Estimated by a model fitted to DFT

[ML-predicted DFT-HSE06] rhombohedral perovskite lanthanum aluminate, Be_i–Cr_i pair: complex binding energy (energy cost of separating the pair) for EF = Ev + Eg/2 = -0.01 eV
[ML-predicted DFT-HSE06] diamond-cubic germanium, Ti_Ge–Va_Ge pair (remark: shallow levels aren't counted): trap level Et − Ev (-1/-2) = 0.3 eV
[estimated DFT-HSE06] wurtzite AlN [P63mc], Ba on Al's site next to Sn on Al's site (remark: shallow levels aren't counted): trap level Et − Ev (0/-2) = 4.83 eV
[estimated DFT-HSE06] Cu2O [Pn-3m], Sb on Cu's site next to W on Cu's site: complex binding energy (energy cost of separating the pair) for n-type limit, EF = Ec = 0.17 eV
[ML-DFT-HSE06] zinc-blende Si0.5Ge0.5, Ga_Si–Li_Ge pair, ordered alloy (remark: shallow levels aren't counted): trap level Et − Ev (0/-1) = 0.26 eV
[surrogate DFT-HSE06] anatase titanium dioxide, Si_Ti–Va_Ti pair (remark: shallow levels aren't counted): trap level Et − Ev (0/-4) = 1.87 eV
[ML-estimated DFT-HSE06] gallium nitride (GaN) [P6_3mc, #186], Ag interstitial migration, wurtzite, doubly positive: migration barrier = 0.9 eV
[ML-estimated DFT-HSE06] alpha-alumina [R-3c, #167], F_i–O_i pair: complex binding energy (energy cost of separating the pair) for n-type limit, EF = Ec = 0.03 eV
[surrogate DFT-HSE06] monoclinic hafnium oxide, N_O–Cr_i pair (remark: shallow levels aren't counted): trap level Et − Ev (+7/+5) = 0.58 eV
[ML-predicted DFT-r2SCAN] In2O3 [Ia-3], As migration by the interstitial mechanism, bixbyite, charge +1: migration barrier = 1.24 eV
[estimated DFT-r2SCAN] silicon (Si) [Fd-3m, #227], B interstitial migration, diamond-cubic, triply positive: migration barrier = 0.45 eV
[ML-DFT-r2SCAN] boron nitride [F-43m], diffusion of B-site Cu via B vacancies, zinc-blende, q=-5: migration barrier = 2.89 eV
[ML-predicted DFT-HSE06] scandium oxide (Sc2O3) [Ia-3, #206], migration of the Cl_O–Va_O pair, bixbyite, singly positive: migration barrier = 3.14 eV
[ML-estimated DFT-HSE06] wurtzite zinc oxide, Al_Zn–N_O pair (remark: shallow levels aren't counted): trap level Et − Ev (+1/0) = 0.57 eV
[ML-DFT-HSE06] CuAu-I ordered In0.5Ga0.5As [P-4m2, #115], Ta_Ga–Zn_Ga pair, ordered alloy: complex binding energy (energy cost of separating the pair) for n-type limit, EF = Ec = 0.31 eV
[estimated DFT-r2SCAN] SnO2 [P42/mnm], Ge migration by the interstitial mechanism, rutile, charge +4: migration barrier = 0.51 eV